# ML estimates for possibly hypothetical materials

crystal, symmetry, method, remark, result
(112) NiCoNbB2 surface, I-4m2, ML-RPBE, -, DFT (RPBE) adsorption energy for H* -0.57 eV
CoSi2(110)/single-layer GeS contact, -, ML-r2SCAN+rVV10 with HSE06 band edges, this method failed a lab check, E_c − E_F at the interface 1.23 eV